Estimates, from a fitted model

ML-estimated modulus of compression [GPa]
Ba3Tl2O6, 89
V₀.₀₅Fe₀.₉₅H₆SeO₆, 37.5
NbVO₅, 80
O₃N, 8.5
Zr0.97Hf0.03W2O8, 83
Cr₂Si₂PbO₈, 101
CdI (F-43m), 19.5
Mg₀.₂Fe₁.₈SiO₄, 146
Sr₂CaZn₂(BiO₄)₂, 72
Mo₃N₂, 353
SrFe₂Se₃, 35.6
YFe₄Ge₁₂, 115
EuPt₅, 179
Ba₅Ga₆O₁₄, 81
RbCO₀.₃S₀.₇N, 14.0
RhC₂, 238
LiB0.6Al0.4H4, 13.5
Ba₀.₃Nd₀.₇CoO₃, 147
O₁₀Fe₂Ta, 25.7
cryolite-type Na₃GaF₆, 47.3
CdBi, 34.9
Mo3Sb5.17Te1.83, 109
Sc₀.₅Zr₀.₄F₃.₆, 63
CuSiSeO6, 57
Fe₀.₃Sb₁.₇O₄, 102
EuFe₂As₁.₄P₀.₆, 47.5
Nd2Ge4C0.9N6O0.1 (P21/c), 114
B5.46Ce0.56La0.44 (Pm-3m), 176
HfAl₂.₄Zn₀.₆, 110
OP, 12.5
K₀.₉₇N₀.₀₃GaH₄, 11.1
NaAlGe3O8, 78